Values estimated by a neural network.

[ML-r2SCAN+rVV10] GeBr4O12 (2L) (remark: this method failed a lab check): reversible work of separation per unit interface area = 0.418 J m⁻²
[ML-r²SCAN] amorphous Ge0.63Hf0.37O2 (remark: a learned potential made the glass): low-frequency dielectric constant = 10.3
[an ML model of a dielectric-dependent hybrid with spin–orbit coupling] β-Al0.75In0.25GaO3/β-Al0.5In0.5GaO3 heterojunction on a (010) β-Al0.25In0.25Ga1.5O3 substrate (remark: this method failed a lab check): ΔEv (β-Al0.75In0.25GaO3 relative to β-Al0.5In0.5GaO3) = -0.17 eV
[ML-r²SCAN] amorphous Ni67La33 oxide (remark: a learned potential made the glass): low-frequency dielectric constant = 18.0
[ML-r2SCAN+rVV10] monoclinic Mg2SbN3 (space group C2/m, No. 12): static εr = 19.7
[ML-r²SCAN] AuGe3Te4 (space group Amm2): intrinsic resistivity at 300 K = 51 micro-ohm cm
[an ML model of a dielectric-dependent hybrid with spin–orbit coupling] Sr0.5Pb0.5HfO3/Ba0.5Pb0.5HfO3 heterojunction on a (001) PbSnO3 substrate (remark: this method failed a lab check): ΔEv (Sr0.5Pb0.5HfO3 relative to Ba0.5Pb0.5HfO3) = 0.33 eV
[ML-r²SCAN] hexagonal Fe2GeC (space group P63/mmc, No. 194): intrinsic resistivity at 300 K = 42.8 micro-ohm cm
[ML-r2SCAN+rVV10] triclinic Ba2SiTe2S2 (space group P-1, No. 2): K0 = 30.7 GPa
[ML-r²SCAN] cubic MgIr2Si(331) slab (space group Fm-3m, No. 225): work function = 4.28 eV
[ML-r2SCAN+rVV10] Tl(0001) on top of C40-structured NbSi2(0001) (remark: this method failed a lab check): interfacial cleavage energy = 1.46 J m⁻²
[ML-r²SCAN] amorphous Sb80La11Ta9 oxide (remark: a learned potential made the glass): E_form = -2.04 eV per atom
[ML-HSE06+D3] tetragonal CdCl2 (space group I-42d, No. 122): ΔEf = -1.24 eV per atom
[ML-r2SCAN+U] rhombohedral CeScF6 (space group R-3m, No. 166): valence-band hole effective mass = 48 m0
[ML-r2SCAN+rVV10] P-3m1 NiTe2(0001) on P6/mmm TaB2(10-12) (remark: this method failed a lab check): work of separation (WoS) = 2.08 J m⁻²
[ML-r²SCAN] Ca4Ta2O9 (space group P-3c1): valence-band hole effective mass = 7.8 m0
[ML-r2SCAN+rVV10 with HSE06 band edges] W(110)/ML SnSe junction (remark: this method failed a lab check): Schottky barrier Φn = 0.74 eV
[ML-r2SCAN and r2SCAN+rVV10] BaCaSbF (space group P4/nmm): static εr = 14.1
[ML-r²SCAN] amorphous As29S18Sb35Se18 (remark: a learned potential made the glass): low-frequency dielectric constant = 23.6
[ML-HSE06 on a learned potential's paths] BiAsTe3 (space group P2/m), Te migration by the interstitial mechanism, path: the easiest: migration barrier = 0.31 eV
[ML-r²SCAN] triclinic CoSc5Nb6O24 (space group P-1, No. 2): K0 = 190 GPa
[ML-r2SCAN+rVV10] RbLaS2(0001) [R-3m]/TiAl3(112) [I4/mmm] (remark: this method failed a lab check): work of separation (WoS) = 0.22 J m⁻²
[ML-r2SCAN+rVV10] Al3Sc(111) on top of rock salt-structured VN(001) (remark: this method failed a lab check): interfacial cleavage energy = 1.66 J m⁻²
[ML-r2SCAN+rVV10] Si(SCN)2 (space group P-1), (001) surface: E_vac − E_VBM = 6.55 eV
[an ML model of the study of a defect (r2SCAN, against HSE06's band edges)] AlN (space group Fm-3m), Sc on Al's site (remark: further charges may be stable): defect formation energy (DFE) with EF at the center of the band gap, under defect-favoring growth conditions = 1.18 eV
[ML-r2SCAN+rVV10] trigonal PbInGe4N7 (space group P31c, No. 159): estimated energy gap = 2.02 eV
[ML-HSE] monoclinic C14H14Ge2Na2O5 (space group Pc, No. 7): estimated energy gap = 4.62 eV
[ML-HSE] orthorhombic MgNiPt2O6 (space group Cmmm, No. 65), V_Mg (remark: further charges may be stable): (0/−) thermodynamic transition level above the valence band edge = 0.34 eV
[ML-r²SCAN] orthorhombic MgKF5·2H2O (space group Imma, No. 74): electronic dielectric constant = 1.88
[ML-r²SCAN] orthorhombic Mg4Th3O10 (space group Pbca, No. 61), at 300 K: κ_lat without phonon-isotope scattering = 2.75 W/(m·K)
[ML-r2SCAN+rVV10] triclinic Be3SiTe5 (space group P1, No. 1): estimated energy gap = 1.24 eV
[ML-r²SCAN] GaSb(001) contacted by Rh2Sn: interface energy = 0.31 J m⁻²